{"compound": "amorphous Al₀.₅₁Hf₀.₃₁Si₀.₁₈O₁.₄₇N₀.₁₈", "method": "ML-r²SCAN+rVV10", "remark": "a learned potential made the glass", "volumetric mass density [g/cc]": 5.36}
{"compound": "SrSc₂Ge₄S₆ (011)", "space_group": "Pbca, No. 61", "system": "from the bulk band edges", "method": "ML-hybrid DFT (HSE06)", "VBM depth below vacuum [eV]": 4.97}